Estimates from a network trained on simulations (not first-principles results)

amorphous La31N57H12 at 2.553 g/cm³ was studied in ML-r²SCAN+rVV10 (remark: a learned potential made the glass), where its Young's modulus equals 111 GPa.